These notes report only estimates from a machine-learned model of what the named methods would give, not calculations or measurements. Some random noise has been added.

Next is an extra Nb atom between lattice sites paired with Ca on the Si sublattice at nearest-neighbour distance in silicon, where estimated HSE06 puts the pairing energy (isolated neutral defects minus neutral pair, positive if bound) at 2.47 eV.
The predicted binding energy (neutral pair relative to its separate neutral parts, positive if bound) for one Ge atom in place of a host B atom and the S-on-As substitution side by side in zinc-blende BAs, using estimated HSE06, is 0.8 eV.
For interstitial vanadium trapped by a monovacancy with two Si substituted in its first shell in Ge (Fd-3m), the trap binding energy (last interstitial only, all species neutral, positive if trapped) expected from estimated HSE06 is 3.70 eV.
Modelling the La(111)/PdSi(011) (MnP structure) boundary decorated with 1.4e15 atoms/cm² of Al (remark: not checked against measurements) with estimated r2SCAN, one finds that the relaxed work of separation (impurity left on the energetically preferred surface) is 2.2 J/m2.
Note on Al3Sc(111) on Ti-ended TiB2(0001) (aluminium diboride structure) with a sheet density of 1.9e14 Si atoms per cm² between them (remark: not checked against measurements): relaxed work of separation with estimated r2SCAN is 3.21 J/m2.
In estimated HSE06, the interstitial-to-cluster binding energy associated with the SeV complex in silicon with one Au atom in an interstitial position attached (remark: all defects neutral) is 5.1 eV.
In this work, the pairing energy (isolated neutral defects minus neutral pair, positive if bound) for one Nb atom in an interstitial position in the first coordination shell of Br on the As sublattice in AlAs (F-43m) at the estimated HSE06 level is 0.5 eV.
Going by estimated r2SCAN+rVV10, the relaxed film-substrate work of separation for the interface between Co(0001) and rutile-type TiO2(101) containing 9.3 atoms of S per square nanometre (remark: this method failed a lab check: a work of adhesion's change between two substrates) should be 0.6 J/m2.
With estimated HSE06, the defect-pair binding energy (all species neutral, positive for attraction) for the nearest-neighbour configuration of the C interstitial and a single Sb atom replacing Ge in SiGe, ordered as zinc blende (the real alloy is random) is about 0.7 eV.
This section concerns one Ru atom in an interstitial position placed at the Ba-on-Si(001) interface (remark: an idealized interface), whose segregation energy (dopant energy at the best interface site minus that inside the semiconductor) in estimated r2SCAN is -1.63 eV.
Density functional theory with estimated HSE06 puts the pair binding strength (energy by which the neutral pair lies below its separate neutral constituents) for a single Cl interstitial and one Ga atom in place of a host Ge atom in adjacent positions in the germanium lattice at 1.1 eV.
In the estimated r2SCAN description of interstitial Pd located at the SiGe(110)/Sb boundary (remark: an idealized interface), the interface segregation energy (referenced to the dopant inside the semiconductor, negative if the best interface site attracts it) is -1.0 eV.
If you need the relaxed work of adhesion for Ag(001) on ZrN(001) (rock salt structure) with an amount of H equivalent to 0.31 ML where the two meet (remark: this method has passed no lab check, and failed one on pairs that react), estimated r2SCAN+rVV10 gives 1.7 J/m².
System: Al substituting for Si in the interfacial region of amorphous HfO1.22N0.52/SiGe(001) (remark: an idealized interface; a learned potential made the glass); functional: estimated r2SCAN; interface segregation energy: -0.8 eV.
The estimated HSE06 functional places the binding energy (cost of moving the two defects far apart, all species neutral) for the 1NN complex of one Cl atom adsorbed on the sheet with an added Mn atom on top of the layer in monolayer MoSe2 at 2.8 eV.
The estimated HSE06 prediction for the binding energy (energy released when two neutral defects form a neutral pair) of the O_i defect next to Pt at an interstitial site in bulk 2H-WSe2 is 0.7 eV.
For a pair of adjacent defects in 4H-SiC comprising one Fe atom in an interstitial position and Mn at a site normally held by Si, estimated HSE06 gives the binding energy (neutral pair relative to its separate neutral parts, positive if bound) as 3.26 eV.
Based on estimated r2SCAN+rVV10, the work of separation (relaxed separated slabs minus the joined interface, per unit area, with the impurity on its preferred side) for La(111) deposited over O at a dose of 1.4e15 cm^-2 on CrB-type TaB(111) (remark: this method has passed no lab check, and failed one on pairs that react) is estimated at 1.2 J/m².
